CuSe2(001)/CaCrO4(110) interface by ML-r2SCAN+rVV10 => shortest distance across 2.13 Å
Pt(110)/NaInS2(10-14) interface by ML-r2SCAN+rVV10 => shortest distance across 2.31 Å
HfTe3(001)/hexagonal CdSe(11-20) interface by ML-r2SCAN+rVV10 => shortest distance across 3.52 Å
Fdd2 PtF4(110) on P4/nmm BiOI(001) by ML-r2SCAN+rVV10 => shortest distance across 2.89 Å
Dy2O3(110)/Ba2HfS4(001) interface by ML-r2SCAN+rVV10 => shortest distance across 2.54 Å
Fm-3m Ca(111) on P42/mnm MnF2(100) by ML-r2SCAN+rVV10 => shortest distance across 2.19 Å
cubic CdSe(110)/Bi2Se3O10(100) interface by ML-r2SCAN+rVV10 => shortest distance across 2.32 Å
Ag(111)/VNi3(112) interface by ML-r2SCAN+rVV10 => shortest distance across 2.54 Å
LaSn3(110)/Si2CN4(100) interface by ML-r2SCAN+rVV10 => shortest distance across 2.33 Å
PrPt2(111)/PrAlO3(01-12) interface by ML-r2SCAN+rVV10 => shortest distance across 2.23 Å
TiH2(101)/SrCaSn(100) interface by ML-r2SCAN+rVV10 => shortest distance across 2.32 Å
CaS(100)/K2Se(111) interface by ML-r2SCAN+rVV10 => shortest distance across 3.07 Å
YOF(0001)/tetragonal HfO2(001) interface by ML-r2SCAN+rVV10 => shortest distance across 2.14 Å
Fm-3m Ir(111) on R-3m KPrTe2(10-14) by ML-r2SCAN+rVV10 => shortest distance across 2.67 Å
LaPd3(100)/CdZnTe2(001) [zincblende (100)] interface by ML-r2SCAN+rVV10 => shortest distance across 2.56 Å
R-3m Sb(0001) on I4/mmm MnRh3(001) by ML-r2SCAN+rVV10 => shortest distance across 2.55 Å